# Properties predicted by machine learning for real and hypothetical materials (not simulated directly)

| Compound | Space group | Method | ρλ along the most favorable axis [×10⁻¹⁶ Ω m²] |
|---|---|---|---|
| CaHf2GaCuIr | I4mm | ML-DFT-r2SCAN | 15.6 |
| CrRh3Pt12 | P4/mmm | ML-DFT-r2SCAN | 5.86 |
| Sr8Zn6Pt3Rh | C2/m | ML-DFT-r2SCAN | 22.7 |
| LaY2Au3 | P2_1/m | ML-DFT-r2SCAN | 19.2 |
| Ba2CuPt2 | C2/m | ML-DFT-r2SCAN | 26.1 |
| Sr6Au2NS | P-42m | ML-r2SCAN+rVV10 | 35.4 |
| Hf6Sc2Ge2As9Ir8 | Immm | ML-DFT-r2SCAN | 21.4 |
| SrAl2Ga6 | P4/mmm | ML-DFT-r2SCAN | 8.5 |
| SnPt3 | R3m | ML-DFT-r2SCAN | 14.1 |
| CaLa3Ga16B4 | P2_12_12 | ML-DFT-r2SCAN | 18.4 |
| Nd10InBi7Te2 | Cm | ML-r2SCAN+rVV10 | 42.7 |
| AgIrCu | C2/m | ML-DFT-r2SCAN | 9.1 |